Surrogate-model predictions.

| compound | space group | system | method | remark | E(+/0) - E<sub>VBM</sub> [eV] |
|---|---|---|---|---|---|
| orthorhombic ordered AgSn<sub>0.5</sub>Ge<sub>0.5</sub>S<sub>2</sub> | Pmn2<sub>1</sub> | Sn-site Co | ML-DD-RSH-CAM | further charges may be stable | 0.33 |